Estimates, from a fitted model

Columns: ML-estimated thermal conductivity [W/(m K)]; ML-estimated linear thermal expansivity [10⁻⁶/K]; ML-estimated Young modulus [GPa]; ML-estimated melting point [K]
NbCdO<sub>2</sub> | 14 10.7 143 1600
Sm<sub>6</sub>Hf<sub>2</sub>O<sub>13</sub> | 1.8 8.9 194 2600
MgSn<sub>0.1</sub>Si<sub>0.9</sub>N<sub>2</sub>Yb<sub>0.02</sub>O<sub>0.03</sub> | 13 4.5 248 2100
KCdSb | 1.6 27.4 34.7 1000
CdGa<sub>2</sub>SnAs<sub>4</sub> | 6.5 6.2 85 1100
Tl<sub>2</sub>CrBiSe<sub>4</sub> | 0.54 15.0 46.5 1000
Na<sub>0.9</sub>Ag<sub>0.1</sub>SbSe<sub>2</sub> | 0.67 24.4 32.3 830
Ca<sub>3</sub>P<sub>2</sub> | 3.9 14.9 64 1800
YLiSb | 10 16.6 91 1700
K2LaF5 | 1.9 25.7 52 1200
MgGa2GeSe6 | 1.2 9.3 49.9 1100
Sr2LaNbSe6 | 0.63 14.5 64 1500
BaLi<sub>2</sub> | 12 32.6 11.4 570
BaInCuF<sub>7</sub> | 1.3 16.6 66 1200
Ti<sub>2</sub>HN<sub>3</sub> | 10 9.8 211 1700
Ta<sub>0.9</sub>Zr<sub>0.1</sub>N<sub>0.927</sub> | 18 6.1 455 2800
CuMnBi (space group F-43m) | 2.8 15.2 68 890
Cu4ErB3O10 | 3.1 7.2 123 1500
Na8Al3GaGe9O28 | 2.7 10.4 72 1300
Ag3GeP7 (space group P21/m) | 1.5 10.3 94 1000
La<sub>4</sub>Fe<sub>4</sub>Bi | 1.2 12.6 60 1200
MnSbO<sub>3</sub> | 3.9 8.5 149 1500
Al<sub>4</sub>Ba<sub>5</sub>Bi<sub>5</sub> | 1.2 16.1 47.5 1200
Ge<sub>2</sub>S<sub>3</sub> | 3.0 16.9 34.3 800
Ba<sub>2</sub>P<sub>2</sub>Se<sub>5</sub> | 0.9 16.4 37.2 1100
Ga<sub>2</sub>GeO<sub>5</sub> | 6.3 6.6 176 1700
Br<sub>4</sub>KSc | 1.0 28.0 19.3 820
Si3PdP4 | 9 5.9 139 1300
Er<sub>2</sub>Yb<sub>2</sub>In<sub>2</sub>Si<sub>6</sub>O<sub>21</sub> | 4.1 3.7 187 2100
NaBi<sub>3</sub>(ClO<sub>2</sub>)<sub>2</sub> | 1.1 19.0 58 1000
Pr<sub>3.5</sub>La<sub>3.5</sub>Pd<sub>3</sub> | 3.1 13.7 37.7 1100
Sb<sub>2</sub>As<sub>6</sub>Ru | 2.2 11.2 122 980